{"compound": "C₁₆H₁₈Cu₄Ca₄N₆", "space_group": "P1̄", "method": "ML-r2SCAN+rVV10", "estimated band gap [eV]": 2.36}
{"compound": "La₁₁In₃Sn₈Pd₄", "space_group": "R3̄m", "method": "ML-r2SCAN", "B_0 [GPa]": 62}
{"compound": "Y3AlSb4", "space_group": "P3m1", "method": "ML-r2SCAN+rVV10", "modulus of rigidity (G) [GPa]": 31.6}
{"compound": "LaAl₀.₂₅Y₀.₇₅O₃/PbHfO₃ heterojunction, coherently strained to (001)-oriented BaSn₀.₅Ge₀.₅O₃", "method": "an ML model of a dielectric-dependent hybrid + spin-orbit coupling", "remark": "this method failed a lab check", "ΔE_v (LaAl₀.₂₅Y₀.₇₅O₃ relative to PbHfO₃) [eV]": -0.69}
{"compound": "Mg₃Rh₂AuIn₃", "space_group": "P6̄2m", "method": "ML-r2SCAN", "B_0 [GPa]": 97}
{"compound": "(101)-oriented Y₂Ni₃Ge₅ surface", "space_group": "Ibam", "method": "ML-r2SCAN", "ΔE_ads(CO) at the r²SCAN level [eV]": -1.52}
{"compound": "(Ga,Tc)O_x-inserted amorphous SiO₂/HfO₂ (inserted cations: 75% Ga, 25% Tc)", "method": "ML-r2SCAN", "remark": "a learned potential made the glass; this method failed a lab check; the HfO2 is largely crystalline", "ΔV_th [V]": 0.019}
{"compound": "non-crystalline tellurium titanium tantalum oxide (Te₀.₅₈Ti₀.₂₆Ta₀.₁₆O₂.₀₈)", "method": "ML-r2SCAN+rVV10", "remark": "a learned potential made the glass", "mass density ρ_m [g/cm^3]": 5.54}
{"compound": "NaRh₅P₃", "space_group": "P3m1", "method": "ML-r2SCAN", "formation enthalpy [eV atom⁻¹]": -0.70}
{"compound": "amorphous Y44W36Zr20", "method": "ML-r2SCAN", "remark": "a learned potential made the glass", "ΔE_f [eV atom⁻¹]": 0.32}
{"compound": "a-Nb-As-La (13 at.% As and 12 at.% La, balance Nb)", "method": "ML-r2SCAN+rVV10", "remark": "a learned potential made the glass", "ΔE_f [eV atom⁻¹]": -0.11}
{"compound": "(001)-oriented WFeBi₂ surface", "space_group": "P4/nmm", "method": "ML-r2SCAN+rVV10", "WF [eV]": 4.00}
{"compound": "non-crystalline WZrAlON (16.5 at.% W, 11.5 at.% Zr, 1.5 at.% Al, 62.1 at.% O and 8.5 at.% N)", "method": "ML-r2SCAN with HSE06's shift", "remark": "a learned potential made the glass; this method failed a lab check", "estimated E_g (Tauc) [eV]": 3.69}
{"compound": "LaNiRh", "space_group": "P4/nmm", "method": "ML-r2SCAN", "formation enthalpy [eV atom⁻¹]": -0.42}
{"compound": "Mg15PtSn4", "space_group": "P4/mmm", "method": "ML-r2SCAN, quasi-harmonic to first order", "r2SCAN-calculated average linear thermal expansivity at T = 300 K [ppm/K]": 19.8}
{"compound": "ZnAl₂Ge", "space_group": "P4/mmm", "method": "ML-r2SCAN, from the Fermi surface", "average plasma frequency [eV]": 9.91}